Estimates, from a fitted model

For each compound: ML-estimated C13 [GPa]; ML-estimated volume per atom [Å³/atom]; ML-estimated heat of formation [eV atom⁻¹]
AgKO4S: 29.9, 14.6, -1.6
HgTaO3: 76, 14.5, -2.2
AlN0.99O0.01: 108, 10.4, -1.7
BaHN: 21.8, 17.7, -0.73
Mg2Fe: 31.4, 18.0, 0.03
BaH2WO5: 31.6, 12.9, -2.2
FeH2: 72, 6.2, 0.00
La3Zr0.99Ti0.01Sb5: 39.7, 28, -1.2
Zn0.08Mg0.92F2: 65, 10.8, -3.8
Ca0.01Mg0.003Cd0.007Co0.98CS3: 18.7, 17.4, -0.21
Ti0.16Si0.84O2: 32.4, 13.4, -3.1
BaSc2: 15.1, 35, -0.03
ordered Ge0.5Sn0.5O2: 159, 10.6, -2.0
Ba3PbO5: 54, 18.6, -2.4
In0.5Sc0.5N: 104, 11.9, -1.1
VEr0.8In0.2O4 (I41/amd): 82, 13.2, -3.0